Estimates, from a fitted model

# ML-estimated dielectric constant; ML-estimated thermal conductivity [W/(m K)]
LaAs0.01Cr0.99O3, 23.7 5.0
CdHfS3, 25.2 1.6
B0.6Cr0.4TaCu0.007V0.006O4.022, 20.1 3.9
Mn3O6Se, 11.0 2.2
Pnnm CrGa3O6, 11.8 4.4
MnAgNO5, 10.8 1.3
CaLi4N2, 11.5 4.6
DyO4Sb, 13.5 5.6